{"formula": "V4Pd3Rh2Au3 intermetallic", "sg": "P1", "case": "(1 -2 0) surface plane", "xc": "ML-RPBE", "H adsorption energy (RPBE) [eV]": -0.44}
{"formula": "Ba3Pb2(BO3)3Br", "sg": "C2221", "xc": "ML-r2SCANh", "estimated band gap [eV]": 4.41}
{"formula": "Sr5As4P4(0 1 0) surface", "sg": "C2/m", "case": "from the bulk band edges", "xc": "ML-HSE06", "VBM depth below vacuum [eV]": 3.80}
{"formula": "Pr2Nb4Zn4Sn3C2", "sg": "Pmc21", "xc": "ML-r²SCAN", "shear modulus μ [GPa]": 65}
{"formula": "amorphous Mn0.7Si0.3O2 on 4H-SiC", "xc": "ML-r2SCAN with hybrid band edges", "remark": "a learned potential made the glass; this method failed a lab check", "conduction band discontinuity (Mn0.7Si0.3O2 minus 4H-SiC) [eV]": 0.20}
{"formula": "Mg2TeO", "sg": "Cm", "case": "N_Te", "xc": "ML-r2SCAN+rVV10 with HSE06 band edges", "remark": "further charges may be stable", "(0/−) CTL above the VBM [eV]": 0.48}
{"formula": "Sr3Se2S", "sg": "Immm", "xc": "ML-r2SCAN+rVV10", "electron effective mass [m_0]": 0.40}
{"formula": "Ta4Hf6C5S5", "sg": "Pmm2", "case": "V_Ta^0, at the Ta-rich extreme", "xc": "ML-r²SCAN", "E_form [eV]": 2.99}
{"formula": "barium palladium arsenide (Ba3PdAs4)", "sg": "Immm", "case": "(1 2 1) surface plane", "xc": "ML-r2SCAN+rVV10", "workfunction [eV]": 3.19}
{"formula": "zinc manganese oxide (Zn3Mn3O8)", "sg": "C2/m", "xc": "ML-HSE06", "clamped-ion dielectric permittivity ε(∞)": 5.07}
{"formula": "Zn3Te2O(3 3 -1) surface", "sg": "Cc", "xc": "ML-r2SCAN+rVV10", "surface energy [J/m2]": 0.45}
{"formula": "BiNiO4", "sg": "P2/c", "xc": "ML-r2SCAN+U", "estimated band gap [eV]": 0.03}
{"formula": "calcium titanium oxide (Ca2TiO4)", "sg": "C2/m", "xc": "ML-DD-RSH-CAM", "estimated band gap [eV]": 5.91}
{"formula": "Re in Cu at 700 K", "xc": "ML-r²SCAN", "free energy change per solute atom on segregation from the bulk to grain boundaries [eV]": -0.26}
{"formula": "RaSb18Ru2Rh15", "sg": "Pmmm", "xc": "ML-r²SCAN", "bulk modulus [GPa]": 131}
{"formula": "KTa0.25Sb0.75O3/BiScO3 on K0.5Ag0.5TaO3(001)", "xc": "an ML model of a dielectric-dependent hybrid+SOC", "remark": "this method failed a lab check", "CBO (BiScO3 − KTa0.25Sb0.75O3) [eV]": 1.94}
{"formula": "gadolinium oxide (Gd3O4)", "sg": "P21/c", "case": "(1 1 -1) surface plane", "xc": "an ML model of the study of adsorption in HSE06 (starting from r2SCAN's structures)", "HSE06-calculated sulfur adsorption energy ΔE_S [eV]": -2.77}
{"formula": "Y2O6", "sg": "R-3c", "xc": "ML-HSE06", "remark": "without LO-TO splitting", "highest phonon wavenumber at q = 0 (without LO–TO splitting) [cm-1]": 1054}
{"formula": "Y2Si3Ir6PdPt2", "sg": "Pmmn", "xc": "ML-r²SCAN", "plasma frequency [eV]": 2.95}
{"formula": "bismuth gallium titanium oxide (Bi7GaTi16O44)", "sg": "P1", "case": "V_O", "xc": "ML-HSE06", "remark": "further charges may be stable", "(+/0) CTL above the VBM [eV]": 3.41}
{"formula": "Nb3MoTe8", "sg": "Pnna", "xc": "ML-r2SCAN+rVV10", "formation energy per atom [eV per atom]": -0.46}
{"formula": "magnesium cadmium sulfide (Mg3CdS4)", "sg": "I4/mmm", "xc": "ML-r2SCAN+rVV10", "formation energy per atom [eV per atom]": -1.43}
{"formula": "zirconium indium mercury antimonide (Zr15In2Hg2Sb)", "sg": "R-3m", "case": "V_Zr^0, at the Zr-rich extreme", "xc": "ML-r2SCAN+rVV10", "E_form [eV]": 1.38}
{"formula": "C10H18O2", "sg": "C2", "xc": "ML-r2SCAN+rVV10", "effective mass (holes) [m_0]": 9.1}
{"formula": "Eu(NH3)(H5MnN)2", "sg": "P-3", "xc": "ML-r2SCAN+rVV10", "electron effective mass [m_0]": 0.92}
{"formula": "Y2Hf9Ta4Pd9 intermetallic", "sg": "Ibam", "xc": "ML-r²SCAN", "bulk modulus [GPa]": 142}
{"formula": "tantalum vanadium oxide (Ta6V3O11)", "sg": "P-3m1", "xc": "ML-r2SCAN+U", "bulk modulus [GPa]": 218}
{"formula": "(Na,Sc)Ox-inserted amorphous SiO2/HfO2 (inserted cations: 75% Na, 25% Sc)", "xc": "ML-r²SCAN", "remark": "a learned potential made the glass; this method failed a lab check; the HfO2 is largely crystalline", "Vt shift [V]": -1.308}
{"formula": "amorphous Al36Hf29Zr28Ta7 oxide", "xc": "ML-r²SCAN", "remark": "a learned potential made the glass", "static relative permittivity εr": 16.8}
{"formula": "cadmium aluminum telluride (CdAl2Te4)", "sg": "I-4", "case": "Ge_Al", "xc": "ML-HSE06", "remark": "further charges may be stable", "(+/0) CTL above the VBM [eV]": 1.46}
{"formula": "Li3Nd2(BO3)3", "sg": "P21/c", "xc": "ML-r2SCAN+rVV10", "effective mass (holes) [m_0]": 4.5}
{"formula": "hexagonal PtSn(10-11)/hexagonal Si3N4(10-10) contact", "xc": "ML-r2SCAN+rVV10 with HSE06 band edges", "remark": "this method failed a lab check", "n-SBH [eV]": 4.18}